Estimated by a model fitted to DFT

We ran ML-estimated r2SCAN+rVV10 on full-Heusler Co$_2$FeAl(100) grown on tetragonal Mo$_2$B(211) and found that its work of separation W$_{sep}$ is 4.53 J/m2.
We ran ML-estimated r2SCAN+rVV10 on cubic GaAs(111)B grown on rhombohedral NaErS$_2$(0001) and found that its work of separation W$_{sep}$ is 0.83 J/m2.
We ran ML-estimated r2SCAN+rVV10 on tetragonal Ba$_2$Nb$_5$O$_9$(001) grown on cubic MgAg(110) and found that its work of separation W$_{sep}$ is 1.23 J/m2.
We ran ML-estimated r2SCAN+rVV10 on P63/mmc Co(10-10) on I4/mmm ZrAl3(001) and found that its work of separation W$_{sep}$ is 3.74 J/m2.